| Formula | Symmetry | Theory | ΔE_f [eV per atom] |
|---|---|---|---|
| Ca3Ga3Mo6S14Br20 | P4/nmm | ML-r²SCAN | -1.03 |